At the ML-r²SCAN+rVV10 with HSE06 band edges level, the TaC(100)/single-layer WSi2N4 junction (remark: this method failed a lab check) shows an n-type Schottky barrier height of 0.4 eV. According to ML-r²SCAN+rVV10 with HSE06 band edges, the ZrN(100)/single-layer Sb2Te3 junction (remark: this method failed a lab check) has an n-type Schottky barrier height of -0.4 eV. According to ML-r²SCAN+rVV10 with HSE06 band edges, monolayer PdS2 on As(01-12) (remark: this method failed a lab check) has an n-type Schottky barrier height of 0.6 eV. At the ML-r²SCAN+rVV10 with HSE06 band edges level, the TiSe2/single-layer WSe2 junction (remark: this method failed a lab check) shows an n-type Schottky barrier height of 1.8 eV. At the ML-r²SCAN+rVV10 with HSE06 band edges level, the Cr(110)/single-layer GaSe junction (remark: this method failed a lab check) shows an n-type Schottky barrier height of 0.9 eV. According to ML-r²SCAN+rVV10 with HSE06 band edges, monolayer WSSe (S side down) on CoSi2(111) (remark: this method failed a lab check) has an n-type Schottky barrier height of 1.1 eV. At the ML-r²SCAN+rVV10 with HSE06 band edges level, the NiTe2/single-layer PtS2 junction (remark: this method failed a lab check) shows an n-type Schottky barrier height of 0.7 eV. At the ML-r²SCAN+rVV10 with HSE06 band edges level, the Ag(111)/single-layer PtSe2 junction (remark: this method failed a lab check) shows an n-type Schottky barrier height of 0.7 eV. At the ML-r²SCAN+rVV10 with HSE06 band edges level, monolayer ZrS3 on graphite (remark: this method failed a lab check) shows an n-type Schottky barrier height of 0.2 eV. According to ML-r²SCAN+rVV10 with HSE06 band edges, the Rh(100)/single-layer SnO junction (remark: this method failed a lab check) has an n-type Schottky barrier height of 2.1 eV. According to ML-r²SCAN+rVV10 with HSE06 band edges, the Ni(111)/single-layer PtTe2 junction (remark: this method failed a lab check) has an n-type Schottky barrier height of 1.0 eV. According to ML-r²SCAN+rVV10 with HSE06 band edges, monolayer MoS2 on Pt(100) (remark: this method failed a lab check) has an n-type Schottky barrier height of 0.9 eV. According to ML-r²SCAN+rVV10 with HSE06 band edges, the Td-WTe2/single-layer MoSi2N4 junction (remark: this method failed a lab check) has an n-type Schottky barrier height of 0.9 eV. According to ML-r²SCAN+rVV10 with HSE06 band edges, monolayer Bi2Te3 on VSe2 (remark: this method failed a lab check) has an n-type Schottky barrier height of 0.0 eV. According to ML-r²SCAN+rVV10 with HSE06 band edges, the Cu3Au(111)/single-layer WSi2N4 junction (remark: this method failed a lab check) has an n-type Schottky barrier height of 1.4 eV. At the ML-r²SCAN+rVV10 with HSE06 band edges level, the Au(110)/single-layer BiOBr junction (remark: this method failed a lab check) shows an n-type Schottky barrier height of -0.3 eV.